Surrogate-model predictions

Compound	Symmetry	Case	Theory	Binding energy of the complex (positive = bound) for (Sc_Hf–Si_Hf) (q = -1) formed from Sc_Hf (q = -1) + Si_Hf (q = 0) [eV]
monoclinic HfO2	P21/c	Sc on Hf's site next to Si on Hf's site	ML-hybrid DFT (HSE06)	0.25